Values estimated by a neural network for real and hypothetical materials (not calculations).

trigonal Ag2F(10-10)/monoclinic ZnAs2(100) / ML-r2SCAN+rVV10 / interface dipole (ID) 0.7 eV
Sc12Al6W2Se3N10 in C2/m / ML-DFT (r2SCAN) / ε2^inter(0.75 eV) 24
hexagonal Zr3Al3C5(0001)/tetragonal GeO2(110) / ML-r2SCAN+rVV10 / interface dipole (ID) -2.9 eV
PdCuNi6 in P4/mmm / ML-DFT (r2SCAN) / elastic constant C11 284 GPa